Compound	Space group	System	Functional	Work function [eV]
TiHf₃N₂ (001) surface	I4₁/amd	-	ML-r2SCAN	3.23
ScTi2Ge2	P4/mbm	(110) surface	ML-r2SCAN	3.50